Estimates, from a fitted model

# ML-estimated mean atomic volume [Å^3]; ML-estimated bulk modulus [GPa]; ML-estimated formation enthalpy [eV/atom]; ML-estimated fusion temperature [K]
Cr2P4Ba3O16 (space group No. 14), 13.9, 62, -2.88, 1574
Sr2ZnCuTe3Se, 28, 41, -1.17, 1342
BaHfAs2S8 (space group No. 12), 25, 26, -0.94, 1183
SrAg2Hg2O4 (space group P4/nbm), 17.2, 59, -0.95, 1053
CoGe3Sb2, 20, 90, -0.12, 899
Al3Cl2F3H14O15, 9.5, 28, -1.37, 501
SrMg2Ga2N4, 12.8, 120, -0.86, 1764
SrCuSiBi2O7, 14.1, 72, -2.05, 1394